cubic lead selenide (100)/tetragonal platinum(II) sulfide (101) heterointerface by ML-r²SCAN+rVV10 with HSE06 band edges → valence-band offset (PbSe minus PtS) 0.46 eV
monoclinic Ag2SiS3(001)/thortveitite-type indium disilicate (110) heterointerface by ML-r²SCAN+rVV10 with HSE06 band edges → valence-band offset (Ag2SiS3 minus In2Si2O7) 2.61 eV
trigonal Ag2BaS2(0001)/cubic zinc sulfide (110) heterointerface by ML-r²SCAN+rVV10 with HSE06 band edges → valence-band offset (Ag2BaS2 minus ZnS) 0.62 eV
hexagonal sodium antimonide (0001)/monoclinic lanthanum niobate (22-1) heterointerface by ML-r²SCAN+rVV10 with HSE06 band edges → valence-band offset (Na3Sb minus LaNbO4) 4.10 eV
cubic cesium bromide (110)/TaCuSb(110) (F-43m) heterointerface, fit 2 by ML-r²SCAN+rVV10 with HSE06 band edges → valence-band offset (CsBr minus TaCuSb) -3.25 eV
tetragonal calcium molybdate (101)/tetragonal magnesium hydride (110) heterointerface by ML-r²SCAN+rVV10 with HSE06 band edges → valence-band offset (CaMoO4 minus MgH2) -1.82 eV
tetragonal InGaAs2(112) [zincblende (110)]/tetragonal platinum(II) sulfide (110) heterointerface by ML-r²SCAN+rVV10 with HSE06 band edges → valence-band offset (InGaAs2 minus PtS) 0.46 eV
cubic hafnium oxide (111)/cubic scandium oxide (110) heterointerface by ML-r²SCAN+rVV10 with HSE06 band edges → valence-band offset (HfO2 minus Sc2O3) 0.39 eV
Fm-3m Cs2ZrCl6(100) on R-3c RhF3(10-14) by ML-r²SCAN+rVV10 with HSE06 band edges → valence-band offset (Cs2ZrCl6 minus RhF3) -0.81 eV
tetragonal SmSF(001)/antifluorite potassium telluride (111) heterointerface by ML-r²SCAN+rVV10 with HSE06 band edges (remark: 4f levels left out) → valence-band offset (SmSF minus K2Te) -1.97 eV
tetragonal AlInAs2(001) [zincblende (100)]/cubic silicon(100) heterointerface, fit 2 by ML-r²SCAN+rVV10 with HSE06 band edges → valence-band offset (AlInAs2 minus Si) -0.24 eV
orthorhombic Sr3P4(010)/tetragonal copper gallium diselenide (101) heterointerface by ML-r²SCAN+rVV10 with HSE06 band edges → valence-band offset (Sr3P4 minus CuGaSe2) 0.31 eV
Pnnm RuP2(101) on I-42d CuInSe2(110) by ML-r²SCAN+rVV10 with HSE06 band edges → valence-band offset (RuP2 minus CuInSe2) 0.21 eV
hexagonal tungsten disulfide (0001)/X1-La2SiO5(10-1) heterointerface by ML-r²SCAN+rVV10 with HSE06 band edges → valence-band offset (WS2 minus La2SiO5) 1.49 eV
R-3m CuRhO2(10-11) on Pm-3m SrTiO3(100) by ML-r²SCAN+rVV10 with HSE06 band edges → valence-band offset (CuRhO2 minus SrTiO3) 1.03 eV
cubic chromium nitride (100)/tetragonal hafnium oxide (001) heterointerface by ML-r²SCAN+rVV10 with HSE06 band edges → valence-band offset (CrN minus HfO2) 3.32 eV